Surrogate-model predictions

{"compound": "Cu3Au-type PaIr3(100)/antifluorite Na2O(111) interface", "method": "ML-predicted r2SCAN+rVV10", "remark": "this method failed a lab check: work of separation", "interfacial work of separation [J/m2]": 1.18}
{"compound": "orthorhombic RuB2(100)/orthorhombic CuSbS2(001) interface", "method": "ML-predicted r2SCAN+rVV10", "remark": "this method failed a lab check: work of separation", "interfacial work of separation [J/m2]": 1.4}
{"compound": "α-V2C(110)/orthorhombic CaCl2(110) interface", "method": "ML-predicted r2SCAN+rVV10", "remark": "this method failed a lab check: work of separation", "interfacial work of separation [J/m2]": 0.87}
{"compound": "P42/nmc ZrO2(001) on I4/mmm Ca4P2O(001)", "method": "ML-predicted r2SCAN+rVV10", "interfacial work of separation [J/m2]": 0.88}
{"compound": "trigonal Ta2C(0001)/anti-ThCr2Si2-type Gd2BiO2(001) interface", "method": "ML-predicted r2SCAN+rVV10", "interfacial work of separation [J/m2]": 3.1}
{"compound": "Pnnm FeP2(101) on Cmc21 Cs2Se3(010)", "method": "ML-predicted r2SCAN+rVV10", "interfacial work of separation [J/m2]": 0.58}
{"compound": "rutile RuO2(100)/monoclinic NbAs2(20-1) interface", "method": "ML-predicted r2SCAN+rVV10", "interfacial work of separation [J/m2]": 1.55}
{"compound": "hexagonal Co(10-11)/rhombohedral PdCoO2(0001) interface", "method": "ML-predicted r2SCAN+rVV10", "interfacial work of separation [J/m2]": 4.66}
{"compound": "SiO2(100) [P41212]/cubic RuGe(110) interface", "method": "ML-predicted r2SCAN+rVV10", "interfacial work of separation [J/m2]": 2.04}
{"compound": "β-K2SO4(100)/hexagonal GaN(11-20) interface", "method": "ML-predicted r2SCAN+rVV10", "interfacial work of separation [J/m2]": 0.59}
{"compound": "Pm-3m Pd3Sn(100) on Fddd Sc2Te3(001)", "method": "ML-predicted r2SCAN+rVV10", "remark": "this method failed a lab check: work of separation", "interfacial work of separation [J/m2]": 1.73}
{"compound": "L12 Ni3Si(110)/cubic TiRu(100) interface", "method": "ML-predicted r2SCAN+rVV10", "interfacial work of separation [J/m2]": 5.15}